Estimates for ideal, clean interfaces

Within ML-r²SCAN+rVV10, Fm-3m Ni(100) on P4/nmm CaHCl(001) (remark: this method failed a lab check: work of separation) is found to have a work of separation of 0.49 J/m².
a fcc Co(110)/Li₂Te(110) junction was studied in ML-r²SCAN+rVV10 (remark: this method failed a lab check: work of separation), where its work of separation equals 1.23 J/m².
Within ML-r²SCAN+rVV10, Fd-3m NdMg2(110) on P6222 CrSi2(10-10) (remark: this method failed a lab check: work of separation) is found to have a work of separation of 3.11 J/m².
a VB₂(101̄1)/FePt(101) junction was studied in ML-r²SCAN+rVV10, where its work of separation equals 3.49 J/m².